Estimates, from a fitted model

For each compound: ML-estimated lattice parameter c [Å]; ML-estimated θ_D [K]; ML-estimated rigidity [GPa]; ML-estimated highest optical phonon frequency [cm⁻¹]; ML-estimated modulus of compression [GPa]
HoTa₇O₁₉ (P6̄c2) = 10.9 339 50 954 191
AlInF₆ (R3̄) = 15.3 404 38 656 23.5
PrB₂Pd₂C (I4/mmm) = 11.3 374 66 1115 173
HoMgSi (P6/mmm) = 4.17 362 54 342 71
Zr0.91Hf0.09B2 (P6/mmm) = 4.09 883 230 794 238
NdSbCoAl3 (I4/mmm) = 10.1 344 54 372 91
Sr₂Pt₀.₉₉Ti₀.₀₁O₄ (I4₁/acd) = 14.7 365 54 667 131
LiZn₄P₃ (P4/mmm) = 8.1 388 43 371 64
CeAlIr4 (P6/mmm) = 4.89 246 78 335 220
NiCl₂O₆ (P4₂/mnm) = 7.9 308 17 1215 28.7
PrCd3As3 (P63/mmc) = 18.0 226 29 204 56
BaCu3P (P4/nmm) = 9.4 269 34 275 66
DyAl₂Ge₂ (I4/mmm) = 7.8 310 38 334 80
BaFeNi2O3F3 (P63) = 11.2 392 46 691 104
K₃LiCr₂O₈ (P3̄m1) = 8.0 310 15 965 29.9
La4NdSbSe9 (P41212) = 12.8 230 28 216 62